Ag1 Np1 S3 Tl1 (space group Cmc21) was studied in ML-r2SCAN+rVV10, where its VB1–VB2 splitting in the spin channel of the VBM equals 0.047 eV. F6 Ir1 Li1 Na1 (space group C2/c) was studied in ML-r2SCAN meta-GGA, where its VB1–VB2 splitting in the spin channel of the VBM equals 0.001 eV. CsCrPbCl6 (space group P312) was studied in ML-r2SCAN+U+rVV10, where its VB1–VB2 splitting in the spin channel of the VBM equals 0.039 eV. Within ML-r2SCAN+U, Fe1 N2 O6 (space group P42nm) is found to have a VB1–VB2 splitting in the spin channel of the VBM of 0.014 eV. Eu1 I6 Sn2 (space group Cc) was studied in ML-r2SCAN+rVV10, where its VB1–VB2 splitting in the spin channel of the VBM equals 0.003 eV. Within ML-r2SCAN meta-GGA, Ag2 F8 Gd1 La1 (space group I-4) is found to have a VB1–VB2 splitting in the spin channel of the VBM of 0.004 eV. Within ML-r2SCAN+U, Ba2 F18 Mn1 Mo2 Np1 (space group R-3) is found to have a VB1–VB2 splitting in the spin channel of the VBM of 0.006 eV. Au1 N8 Ru1 S2 (space group P-1) was studied in ML-r2SCAN meta-GGA, where its VB1–VB2 splitting in the spin channel of the VBM equals 0.147 eV.